Machine-learning estimates, not calculations

rhombohedral MgTiO3(0001)/orthorhombic RuP2(010) was studied in ML-r2SCAN+rVV10, where its work of separation (WoS) equals 0.51 J m⁻².
Within ML-r2SCAN+rVV10, hexagonal Tb(0001)/tetragonal ZrO2(001) (remark: this method failed a lab check: work of separation) is found to have a work of separation (WoS) of 2.2 J m⁻².
Na(110) on LiF(001) (rock salt structure) was studied in ML-r2SCAN+rVV10 (remark: this method failed a lab check: a work of adhesion's change between two substrates), where its interfacial cleavage energy equals 0.21 J m⁻².
Within ML-r2SCAN+rVV10, hexagonal SrPd5(11-21)/hexagonal Ti2AlN(0001) is found to have a work of separation (WoS) of 4.52 J m⁻².
Within ML-r2SCAN+rVV10, rhombohedral NiS(02-21)/cubic Au(110) is found to have a work of separation (WoS) of 1.43 J m⁻².
Within ML-r2SCAN+rVV10, rhombohedral MoB2(01-12)/hexagonal LiNbO2(0001) (remark: this method failed a lab check: work of separation) is found to have a work of separation (WoS) of 1.48 J m⁻².
Within ML-r2SCAN+rVV10, orthorhombic Sr2GeSe4(010)/cubic Rb2PbCl6(110) is found to have a work of separation (WoS) of 0.76 J m⁻².
Pd(111) on BN(110) (zinc blende structure) was studied in ML-r2SCAN+rVV10 (remark: this method failed its lab check), where its interfacial cleavage energy equals 1.79 J m⁻².
cubic CaTe(100)/cubic RuSi(100) was studied in ML-r2SCAN+rVV10, where its work of separation (WoS) equals 1.49 J m⁻².
tetragonal YVO4(110)/hexagonal Ba4Ta2O9(0001) was studied in ML-r2SCAN+rVV10, where its work of separation (WoS) equals 0.84 J m⁻².
Within ML-r2SCAN+rVV10, cubic Rh(110)/hexagonal Ti5Si3(10-10) is found to have a work of separation (WoS) of 6.15 J m⁻².
Within ML-r2SCAN+rVV10, tetragonal Pd4Se(001)/HfO2(010) (Pbca) (remark: this method failed a lab check: work of separation) is found to have a work of separation (WoS) of 1.57 J m⁻².
Within ML-r2SCAN+rVV10, cubic RbBr(100)/cubic SrTiO3(100) is found to have a work of separation (WoS) of 0.43 J m⁻².
Within ML-r2SCAN+rVV10, cubic ZrB12(100)/tetragonal Na2HgO2(001) (remark: this method failed a lab check: work of separation) is found to have a work of separation (WoS) of 0.94 J m⁻².
Within ML-r2SCAN+rVV10, orthorhombic CoB(001)/rhombohedral LiPb(10-11) is found to have a work of separation (WoS) of 2.18 J m⁻².
Within ML-r2SCAN+rVV10, Fm-3m YH2(111) on Pm-3m ThRh3(111) is found to have a work of separation (WoS) of 2.49 J m⁻².